Estimates, from a fitted model

Columns: ML-estimated thermal conductivity [W/m·K]; ML-estimated atomic volume [Å³]; ML-estimated modulus of compression [GPa]; ML-estimated enthalpy of formation [eV atom⁻¹]
Sc2TeO6: 13 11.59 182 -2.78
Sr2CuSb2: 1.6 29.7 44.7 -0.85
InGe7: 17 21.9 67 0.03
Mn3Ge2Se6: 2.7 23.2 37.6 -0.60
SrSeBr6: 0.58 32.9 15.3 -0.99
BiSnNa: 9 31.8 25.4 -0.24
AlHfLi: 19 18.19 78 -0.31
Cd0.71Mn0.29Te: 1.8 32.9 38.4 -0.50